Estimates from a network trained on simulations for real and hypothetical materials (not calculations).

When Sr6LuLa(BO3)6 (space group R-3, No. 148) is calculated with ML-r2SCAN, the ion-clamped dielectric constant is 3.1.